Predictions of a model fitted to DFT for real and hypothetical materials (not first-principles results):

ML-r²SCAN gives monoclinic FGeO4Rb3 (space group P2_1/c, #14) (temperature: 300) an average lattice thermal conductivity κL at room temperature without isotope scattering (Boltzmann transport equation, r2SCAN) of 0.62 W/(m·K).